ML estimates for possibly hypothetical materials (not calculations):

formula; space group; case; theory; remark; result
In0.0625Al0.9375As0.5625P0.4375/InAs interface, strained to GaAs (110); -; -; ML-HSE06 + spin-orbit coupling; this method failed a lab check; hole barrier from the first layer into the second -1.06 eV
PdGeO4; #12; chlorine-for-oxygen substitution; ML-HSE06; further charges may be stable; transition level above valence band (+1/0) 2.14 eV